Approximate values from a learned model (not first-principles results):

* O₃Se₃Zr₂ (P2₁2₁2₁): ML-r²SCAN+rVV10 and r²SCAN max. shear d coefficient 5.5 pC/N
* ordered WS₀.₅Se₁.₅ (P3m1): ML-r²SCAN+rVV10 and r²SCAN max. shear d coefficient 1.35 pC/N
* As₃Ge₂SbZn₂ (C2): ML-r2SCAN max. shear d coefficient 3.5 pC/N
* Zn3Sn2O7 (Cmc21): ML-r2SCAN max. shear d coefficient 6.5 pC/N
* Al₂O₃TeZn (P1): ML-r2SCAN max. shear d coefficient 7.9 pC/N
* LaO₄SrV (I4mm): ML-r²SCAN+U and HSE06 max. shear d coefficient 5.5 pC/N
* HfMn2AgMo2O12 (C2): ML-r²SCAN+U and HSE06 max. shear d coefficient 11.4 pC/N
* Ag₂BaSSnTe₃ (P1): ML-r²SCAN+rVV10 and r²SCAN max. shear d coefficient 48 pC/N
* Ca₂O₅Te (C2): ML-r2SCAN max. shear d coefficient 13.8 pC/N
* Ag₂LiSe₄Ta (P4̄2m): ML-r²SCAN+rVV10 and r²SCAN max. shear d coefficient 9.8 pC/N
* Be₄Ge₃In₂MgO₁₄ (R3): ML-r2SCAN max. shear d coefficient 2.67 pC/N
* Ca₃F₁₆Mg₄Sr (Cm): ML-r2SCAN max. shear d coefficient 17.4 pC/N
* Be₂P₂Zn (P3m1): ML-r2SCAN max. shear d coefficient 17.8 pC/N
* BaSrZnP2 (Cmc21): ML-r²SCAN+rVV10 and r²SCAN max. shear d coefficient 61 pC/N
* Hg₂MgS₅Zn₂ (I4̄m2): ML-r²SCAN+rVV10 and r²SCAN max. shear d coefficient 16.6 pC/N
* La6MgSn2S14 (Imm2): ML-r²SCAN and PBEsol+U max. shear d coefficient 38 pC/N
* AlGaMgSe₂Te₂ (P1): ML-r²SCAN+rVV10 and r²SCAN max. shear d coefficient 7.1 pC/N
* ordered MgTe₀.₅S₀.₅ (P4̄m2): ML-r2SCAN max. shear d coefficient 9.6 pC/N
* O₅Pb₃Si (P2₁): ML-r2SCAN max. shear d coefficient 12.5 pC/N
* As₂CaSn (I4̄2d): ML-r2SCAN max. shear d coefficient 112 pC/N
* ordered Sr₀.₅Ca₁.₅Sn (Pmc2₁): ML-r2SCAN max. shear d coefficient 7.2 pC/N
* MnZn4Ge4Sb2As10 (C2): ML-r2SCAN max. shear d coefficient 2.51 pC/N
* Fe₄O₇Sr (Pmn2₁): ML-r2SCAN max. shear d coefficient 23.8 pC/N
* KO₉P₃Sr (P6̄c2): ML-r2SCAN max. shear d coefficient 3.13 pC/N
* Ba₃MgO₄ (P4̄3m): ML-r2SCAN max. shear d coefficient 37 pC/N
* KMgO₉V₃ (P6̄c2): ML-r2SCAN max. shear d coefficient 3.24 pC/N
* tungsten(VI) oxytetrafluoride (I4): ML-r²SCAN+rVV10 and r²SCAN max. shear d coefficient 22.2 pC/N
* AgGaSe₄Zn₂ (I4̄2m): ML-r2SCAN max. shear d coefficient 2.13 pC/N
* Bi₃GaPb₄Sb₄Sr₈ (C2): ML-r²SCAN+rVV10 and r²SCAN max. shear d coefficient 8.9 pC/N
* Li3AlGeO5 (Pna21): ML-r2SCAN max. shear d coefficient 9.9 pC/N
* MgFeON (Pca21): ML-r2SCAN max. shear d coefficient 12.8 pC/N
* Ag₂CdOS₃Si (Cm): ML-r²SCAN+rVV10 and r²SCAN max. shear d coefficient 22.4 pC/N